ML-DFT (r2SCAN) gives the (133) face of SrMg$_{10}$Zn$_2$ [Fmmm, orthorhombic] a surface energy of 0.78 J/m².

ML-DFT (r2SCAN) predicts that the (11$\bar{1}$) face of Sc$_2$V$_3$Si$_4$ [P2$_1$/c, monoclinic] has a work function of 3.89 eV.

ML-DFT (r2SCAN) gives Ca$_3$BiCuTi$_3$O$_{12}$ [P1, triclinic] (temperature: 300) a mean lattice thermal conductivity with one isotope of each element at 300 K by the Boltzmann equation in r2SCAN of 2.40 W/(m K).

ML-DFT (r2SCAN) predicts that amorphous Al$_{0.62}$W$_{0.13}$P$_{0.25}$ (remark: a learned potential made the glass) has a formation energy of -0.13 eV/atom.

ML-DFT (r2SCAN) predicts that calcium silicon nitride [Cmce, orthorhombic] has a hole mass of 0.98 m_e.

ML-HSE06 with spin–orbit coupling gives the In$_{0.8125}$Ga$_{0.1875}$As/In$_{0.5}$Al$_{0.5}$As$_{0.5}$Sb$_{0.5}$ interface, coherently strained to (001)-oriented InP (remark: this method failed a lab check) an electron barrier from the first layer into the second of 0.94 eV.

ML-DFT (r2SCAN) gives the (110) face of K$_2$Zn$_2$SnO$_4$ [P$\bar{1}$, triclinic] a surface energy of 0.39 J/m².

ML-r2SCAN+rVV10 predicts that LiFe$_2$I$_6$ [C2/c, monoclinic] (at 300 K) has an isotopically pure lattice thermal conductivity of 0.46 W/(m K).

ML-r2SCAN+rVV10 gives yttrium phosphate (100) with a thallium(0001) overlayer (remark: this method failed a lab check) a work of separation of 0.46 J/m².

ML-DFT (r2SCAN) predicts that an isolated Rh impurity in yttrium [Fm$\bar{3}$m, cubic] has a heat of solution from its element of -0.97 eV.

ML-r2SCAN+rVV10 gives the (112) face of Ta$_2$NbCd$_3$Se$_6$S$_4$ [P4mm, tetragonal] a surface energy of 0.42 J/m².

ML-DFT (r2SCAN) predicts that BaRh$_2$TeO$_6$ [R3, rhombohedral] has a hole mass of 3.01 m_e.

ML-DFT (r2SCAN) gives Y5In3 [P63/mcm] a plasma energy in r2SCAN of 1.68 eV.

ML-r2SCAN+rVV10 gives tetragonal iron(II) fluoride (101) on hexagonal boron nitride (0001) (remark: this method failed a lab check) a work of separation of 0.38 J/m².

ML-hybrid DFT (HSE06) predicts that Gd$_2$ScAlO$_6$ [P2$_1$/c, monoclinic] has a static dielectric constant of 21.2.

ML-r2SCAN with HSE06 band edges predicts that the $\mathrm{N_{O}}$ defect in Co$_3$O$_3$(PO$_4$) [R3m, rhombohedral] (remark: further charges may be stable) has a transition level above valence band (0/-1) of 1.60 eV.

ML-DFT (r2SCAN) gives Ta$_6$Fe$_3$Te$_2$S$_3$ [Cm, monoclinic] a plasma frequency of 1.26 eV.

ML-r2SCAN with hybrid band edges predicts that amorphous Ti0.6Ta0.4O2.2 on 4H-SiC (remark: a learned potential made the glass; this method failed a lab check) has an electron barrier of -0.11 eV.

ML-r2SCAN with hybrid band edges gives the Y$_{0.6}$Zr$_{0.4}$O$_{1.7}$/gallium nitride interface (remark: a learned potential made the glass; this method failed a lab check) an electron barrier of 1.48 eV.

ML-DFT (r2SCAN) gives Ag$_6$GeW$_3$S$_{14}$ [P$\bar{1}$, triclinic] an electronic permittivity by r2SCAN of 5.58.

ML-DFT (r2SCAN) gives amorphous Fe$_{0.51}$Nb$_{0.33}$Zr$_{0.05}$B$_{0.11}$ (remark: a learned potential made the glass) a density of 7.81 g/cm³.

ML-DFT (r2SCAN) gives the (0001) face of Be$_3$ScN$_3$ [R$\bar{3}$, rhombohedral] an ionization potential of 4.46 eV.

ML-DFT (r2SCAN) gives Ca8Si4SnIr3 [Amm2] a bulk modulus of 57 GPa.

ML-r2SCAN with HSE06 band edges gives PdSn on Si(001), with segregated Te (remark: this method failed a lab check) an electron barrier of 0.47 eV.